Approximate values: calculated results with some random noise added.

For the complex formed by the H interstitial and a C dopant on a Si site in β-silicon nitride, we find the approximate r2SCAN meta-GGA metastable (2-/3-) triple acceptor level above the valence band to be 3.48 eV.
Applied to an oxygen–gallium divacancy in monoclinic InGaZnO4 (IGZO) (P2/m, ordered alloy phase), approximate r2SCAN meta-GGA gives the metastable (+/0) donor level above the valence band as about -0.5 eV.
Approximate HSE06 hybrid DFT | the complex formed by an Y dopant on a Hf site and a W dopant on a Hf site in monoclinic HfZrO4 (HZO) (Pc, ordered alloy phase) (remark: some electrons of W_Hf–Y_Hf(-4) may be the host's own) | metastable (3-/4-) transition level above the valence band | about 4.71 eV
Our approximate r2SCAN meta-GGA estimate of the metastable (+/0) donor level above the valence band for F on O's site next to Hf on Y's site in cubic Y2O3 (Ia-3) is about 4.09 eV.
In this work, the metastable (-/2-) double acceptor level above the valence band for Si on N's site next to Ti on Si's site in β-Si3N4 (P63/m) at the approximate PBE0 level is about 4.5 eV.
Estimated metastable (2+/+) double donor level above the valence band for the complex formed by a Sc dopant on an Al site and a C dopant on a N site in wurtzite aluminum nitride (approximate HSE06 hybrid DFT): about 0.15 eV.
Approximate r2SCAN meta-GGA puts the metastable (3+/2+) triple donor level above the valence band for the complex formed by an O monovacancy and a C dopant on an Al site in alpha-alumina (R-3c) (remark: C_Al–v_O(+3) may not be converged; C_Al–v_O can rearrange into a lower defect) at 2.34 eV.
Here the metastable (+/0) donor level above the valence band for the complex formed by a N dopant on an O site and a N dopant on an O site in cubic MgO (magnesium oxide) (Fm-3m) is given by approximate r2SCAN meta-GGA as 1.16 eV.
Next is the complex formed by the H interstitial and a C dopant on an O site in monoclinic zirconia (remark: C_O–H_i(+5) may not be converged), where approximate HSE06 hybrid DFT puts the metastable (5+/4+) transition level above the valence band at 2.97 eV.
Here the metastable (6+/5+) transition level above the valence band for C on O's site next to a vacancy of O in monoclinic ZrO2 (P21/c) (remark: C_O–v_O(+6) may not be converged) is given by approximate HSE06 hybrid DFT as about 2.7 eV.
Modelling the complex formed by an Y dopant on an Al site and a C dopant on an O site in α-alumina (R-3c) (remark: C_O–Y_Al(+6) may not be converged; the host may rearrange around C_O–Y_Al(+6)) with approximate r2SCAN meta-GGA, one finds that the metastable (6+/5+) transition level above the valence band is 0.38 eV.
When the complex formed by a P dopant on a Si site and an O dopant on a N site in beta-silicon nitride (P63/m) is treated with approximate r2SCAN meta-GGA, the metastable (0/-) acceptor level above the valence band is 4.15 eV.
We consider the complex formed by a Ti monovacancy and a Nb dopant on a Ti site in tetragonal strontium titanate (I4/mcm) (remark: sensitive to the host's soft mode; the perfect host can distort, which the reference lacks; Nb_Ti–v_Ti can rearrange into a lower defect), for which the approximate HSE06 hybrid DFT metastable (-/2-) double acceptor level above the valence band is 1.71 eV.
With exchange and correlation described by approximate r2SCAN meta-GGA, the metastable (-/2-) double acceptor level above the valence band for the complex formed by an O monovacancy and a Li dopant on a Be site in wurtzite beryllium oxide (P63mc) is 8.93 eV.
Entry for the complex formed by a Ti dopant on a Si site and antisite Si on the C sublattice in 4H-silicon carbide: approximate r2SCAN meta-GGA metastable (2+/+) double donor level above the valence band = -0.27 eV.
The metastable (4+/3+) transition level above the valence band that approximate HSE06 hybrid DFT assigns to the complex formed by the Cu interstitial and a S dopant on an O site in monoclinic hafnium oxide (P21/c) (remark: a level of S_O–Cu_i may be missing) is 1.32 eV.
The entry for a zirconium–oxygen divacancy in zircon (ZrSiO4) records the approximate r2SCAN meta-GGA metastable (+/0) donor level above the valence band as about 0.1 eV.
For the metastable (0/-) acceptor level above the valence band of the complex formed by a F dopant on a N site and a Ca dopant on a Ga site in wurtzite gallium nitride (P63mc), approximate r2SCAN meta-GGA yields 2.54 eV.
